Surrogate-model predictions

Within ML-predicted r2SCAN+rVV10, Pm-3m TiRu(110) on P63/mmc Ru(10-10) is found to have a work of separation of 5.31 J m-2.
Within ML-predicted r2SCAN+rVV10, P6/mmm BaAg5(0001) on Pnma TiB(101) is found to have a work of separation of 2.61 J m-2.
Within ML-predicted r2SCAN+rVV10, the monoclinic HfSe$_3$(001)/palmierite-type Sr$_3$V$_2$O$_8$(01$\bar{1}$2) interface is found to have a work of separation of 0.31 J m-2.
Pmmn Ag3Sn(001) on P42/mnm MnO2(110) was studied in ML-predicted r2SCAN+rVV10 (remark: this method failed a lab check: work of separation), where its work of separation equals 1.37 J m-2.
Within ML-predicted r2SCAN+rVV10, the CrVO4-type InVO$_4$(011)/tetragonal BaWO$_4$(001) interface is found to have a work of separation of 1.03 J m-2.
Within ML-predicted r2SCAN+rVV10, Cu3Au(111) on TiC(110) (rock salt structure) (remark: this method has passed no lab check, and failed one on pairs that react) is found to have a work of separation of 3.63 J m-2.
Within ML-predicted r2SCAN+rVV10, the tetragonal CuMnAs(100)/rhombohedral CuRhO$_2$(10$\bar{1}$1) interface (remark: this method failed a lab check: work of separation) is found to have a work of separation of 2.12 J m-2.
the CsCl-type VTc(100)/tetragonal Ba$_2$HfS$_4$(001) interface was studied in ML-predicted r2SCAN+rVV10 (remark: this method failed a lab check: work of separation), where its work of separation equals 1.68 J m-2.
Au(111) in contact with HfO$_2$(101) (tetragonal zirconia structure) was studied in ML-predicted r2SCAN+rVV10 (remark: this method failed a lab check: a work of adhesion's change between two substrates), where its work of separation equals 0.71 J m-2.
P6222 NbSi2(10-10) on P-62m Pd2Si(10-10) was studied in ML-predicted r2SCAN+rVV10, where its work of separation equals 3.41 J m-2.
Within ML-predicted r2SCAN+rVV10, the tetragonal PaAs$_2$(001)/orthorhombic Pd$_3$Te$_2$(110) interface is found to have a work of separation of 1.41 J m-2.
Within ML-predicted r2SCAN+rVV10, the tetragonal CdZnTe$_2$(100) [zincblende (110)]/zircon-type HfSiO$_4$(101) interface is found to have a work of separation of 0.59 J m-2.
Within ML-predicted r2SCAN+rVV10, the scheelite-type CaWO$_4$(001)/stannite-type Ag$_2$ZnSnS$_4$(001) interface is found to have a work of separation of 0.55 J m-2.
Within ML-predicted r2SCAN+rVV10, the orthorhombic HfSi(110)/B2 NdCd(100) interface is found to have a work of separation of 2.58 J m-2.
Within ML-predicted r2SCAN+rVV10, Im-3m Ta(110) on Fm-3m SrS(100) (remark: this method failed a lab check: work of separation) is found to have a work of separation of 1.19 J m-2.
the cubic RhSi(111)/trigonal HfSe$_2$(0001) interface was studied in ML-predicted r2SCAN+rVV10 (remark: this method failed a lab check: work of separation), where its work of separation equals 1.33 J m-2.
Within ML-predicted r2SCAN+rVV10, Pmmn CuTe(001) on Fd-3m Ge(100) (remark: this method failed a lab check: work of separation) is found to have a work of separation of 0.63 J m-2.
the hexagonal Tc(0001)/chalcopyrite MgGeP$_2$(001) interface was studied in ML-predicted r2SCAN+rVV10 (remark: this method failed a lab check: work of separation), where its work of separation equals 2.96 J m-2.
Within ML-predicted r2SCAN+rVV10, Fm-3m Ir(111) on P4/mbm Hf3Ge2(100) is found to have a work of separation of 4.77 J m-2.
P63/mmc Zr(0001) on Pca21 CoAsS(120) was studied in ML-predicted r2SCAN+rVV10 (remark: this method failed a lab check: work of separation), where its work of separation equals 3.85 J m-2.
the orthorhombic ScGe$_2$(010)/scheelite-type CaZnF$_4$(001) interface was studied in ML-predicted r2SCAN+rVV10 (remark: this method failed a lab check: work of separation), where its work of separation equals 1.39 J m-2.
Pm-3n Nb3Au(110) on Pnma GeS(001) was studied in ML-predicted r2SCAN+rVV10 (remark: this method failed a lab check: work of separation), where its work of separation equals 3.21 J m-2.
Within ML-predicted r2SCAN+rVV10, the face-centered cubic Au(100)/orthorhombic CaNb$_2$O$_4$(100) interface (remark: this method failed a lab check: work of separation) is found to have a work of separation of 1.63 J m-2.
the hexagonal MoC(10$\bar{1}$0)/orthorhombic YGe$_3$(010) interface was studied in ML-predicted r2SCAN+rVV10, where its work of separation equals 3.85 J m-2.